Surrogate-model predictions

Substitutional iron on the gallium sublattice paired with a Ni_i interstitial in β-Ga2O3 in C2/m was studied in ML-predicted HSE06 (remark: shallow levels aren't counted), where its thermodynamic +1/0 level above the valence band equals 3.23 eV. Within ML-predicted HSE06, N at an O site next to a Sn atom occupying a Hf site in monoclinic HfO2 (remark: shallow levels aren't counted) is found to have a +2/-1 charge-state transition energy above the VBM of 1.74 eV. Within ML-predicted HSE06, a nearest-neighbor pair of a C interstitial and Ge replacing a Ga atom in wurtzite GaN (remark: shallow levels aren't counted) is found to have a transition level above valence band (+1/0) of 2.32 eV. Substitutional As on the N site adjacent to a single P atom replacing N in w-AlN was studied in ML-HSE06 (remark: shallow levels aren't counted), where its +1/0 level relative to the VBM equals 1.8 eV. A vacancy left by a missing O atom and one Se atom in place of a host O atom on neighbouring sites in monoclinic ZrO2 was studied in ML-HSE06 (remark: shallow levels aren't counted), where its ε(+4/+2) − E_V equals 1.32 eV. Se on N's site next to interstitial B in bulk hexagonal BN was studied in ML-HSE06 (remark: shallow levels aren't counted), where its +1/0 level, VBM-referenced equals 2.52 eV. Within ML-predicted HSE06, interstitial Li next to interstitial Si in diamond cubic Si (remark: shallow levels aren't counted) is found to have an energy of the 0/-1 transition above the valence band top of 0.88 eV. Within ML-predicted HSE06, the Fe_i defect immediately neighbouring the V_Al defect in alpha-Al2O3 (remark: shallow levels aren't counted) is found to have a transition level above valence band (0/-1) of 2.11 eV. Within ML-HSE06, the S_O-W_In complex in bixbyite In2O3 (remark: shallow levels aren't counted) is found to have a transition level above valence band (+5/+3) of 0.76 eV. Within surrogate HSE06, As replacing a Zn atom next to In replacing a Zn atom in B4 ZnO (remark: shallow levels aren't counted) is found to have a transition level above valence band (+3/+2) of 0.92 eV. Within estimated HSE06, Ge on W's site next to In on W's site in bulk 2H-WS2 (remark: shallow levels aren't counted) is found to have a ε(-2/-3) − E_V of 1.06 eV. Within surrogate HSE06, the Ag_La-Sr_La pair in hexagonal La2O3 (remark: shallow levels aren't counted) is found to have a 0/-1 charge-state transition energy above the VBM of 0.85 eV. Within ML-predicted HSE06, an interstitial H atom directly beside Mg substituting for Sn in rutile SnO2 in P42/mnm (remark: shallow levels aren't counted) is found to have a thermodynamic charge transition level (0/-1) from the valence band of 0.86 eV. Within ML-HSE06, a complex of the Cu interstitial and interstitial Li at nearest-neighbour separation in α-quartz SiO2 in P3221 (remark: shallow levels aren't counted) is found to have a thermodynamic charge transition level (+2/0) from the valence band of 4.38 eV. The 1NN complex of Si occupying one Ga site with a single Sr atom replacing Ga in crystalline InGaZnO4, with Ga and Zn ordered in rows was studied in ML-HSE06 (remark: shallow levels aren't counted), where its thermodynamic charge transition level (+1/0) from the valence band equals 0.52 eV. The nearest-neighbour configuration of the As-on-Si substitution and a single Mn atom replacing Si in 4H-SiC in P63mc was studied in ML-predicted HSE06 (remark: shallow levels aren't counted), where its (+1/0) level measured from the valence band maximum equals 1.07 eV.